Machine-learning estimates, not calculations

ML-r2SCAN+rVV10 run on Pm-3m TiIr3(100) on P6/mmm LaZn5(0001) finished: work of separation = 4.6 J/m²
ML-r2SCAN+rVV10 run on AgMg(110) in contact with VSi2(0001) (remark: this method has passed no lab check, and failed one on pairs that react) finished: work of separation = 2.1 J/m²